Estimated by a model fitted to DFT

ML-HSE run on bixbyite In2O3 (Ia-3), Ba on In's site next to Hf on In's site finished: binding energy (positive if they attract) (Fermi level at the conduction band's bottom) = 0.54 eV